Machine-learning estimates, not calculations

When a Cu interstitial beside Hf substituting for Si in diamond cubic Si is calculated with estimated HSE06, the pair binding energy for a Fermi level at the valence band's top is 0.25 eV.
When W(i)(+1) in MoS2 [P63/mmc] (bulk 2H) is calculated with ML-predicted HSE06, the kinetic barrier to long-range diffusion is 1.35 eV.
When the 0 state of Pd interstitial in rhombohedral YOF is calculated with surrogate r2SCAN, the long-range migration barrier is 1.24 eV.
We ran ML-predicted HSE06 on the 1NN complex of Cd on the Ga sublattice with K at an interstitial site in InGaZnO4 [P2/m] (an ordered alloy) (remark: shallow levels aren't counted) and found that its +1/0 charge-state transition energy above the VBM is 0.29 eV.
When W_Y bound to a nearest-neighbour Y vacancy in charge state 0 in Y2O3 (bixbyite) is calculated with ML-estimated HSE06, the migration enthalpy is 3.41 eV.
When the Sc_Ga-N_i complex in wurtzite GaN is calculated with estimated HSE06, the binding energy (positive if they attract) (Sc_Ga(0) + N_i(+2) → Sc_Ga–N_i(+2)) is 0.28 eV.
When substitutional Ag on the Ga site immediately neighbouring the In_Ga substitutional defect in β-Ga2O3 is calculated with estimated HSE06, the binding energy associated with Ag_Ga(-1) + In_Ga(0) → Ag_Ga–In_Ga(-1) is 0.03 eV.
We ran estimated r2SCAN on Mn migration by the interstitial mechanism in GaAs [F-43m] (zinc-blende, charge +3) and found that its migration barrier is 0.96 eV.
When Al on Hf's site next to Te on O's site in monoclinic HfO2 is calculated with estimated HSE06, the binding energy (positive if they attract) (Fermi level at mid-gap) is 1.7 eV.
We ran estimated HSE06 on tantalum at a hafnium site beside an I_O substitution in HfZrO4 [Pc] (an ordered alloy) and found that its binding energy of the pair in charge state -4 is 1.18 eV.
When the first-neighbour pair formed by an extra C atom between lattice sites and La on the Al sublattice in alpha-Al2O3 [R-3c] is calculated with surrogate HSE06, the complex binding energy for total charge -2 is 0.59 eV.
We ran ML-predicted HSE06 on a nearest-neighbor pair of an O_N substitution and Fe substituting for Al in wurtzite AlN and found that its binding energy for E_F pinned at the conduction band's bottom is 0.65 eV.
When mobile interstitial Ni in charge state +1 in ZnO [P63mc] (wurtzite) is calculated with ML-HSE06, the migration energy is 0.41 eV.
We ran surrogate HSE06 on the O_i defect directly beside Nb substituting for Ge in quartz-type GeO2 and found that its fixed-charge binding energy (q = 0) is 1.81 eV.
When As in place of one Si atom paired with a B_Si substitution in alpha-quartz SiO2 [P3221] is calculated with ML-HSE06, the binding energy (positive if they attract) (As_Si(+1) + B_Si(0) → As_Si–B_Si(+1)) is 0.28 eV.
We ran ML-estimated HSE06 on the nearest-neighbour pair of interstitial Cl and a single S atom replacing Se in bulk 2H-WSe2 and found that its binding energy (attraction positive) for S_Se(0) + Cl_i(0) → S_Se–Cl_i(0) is 0.24 eV.